## SrMgVTeO8 (P2_1/m), absolute temperature 300 K
ML-r2SCAN results
κ-weighted median phonon speed: 2.88 km s⁻¹

## CdGa2S4 (C2/m), absolute temperature 300 K
ML-r2SCAN results
κ-weighted median phonon speed: 2.19 km s⁻¹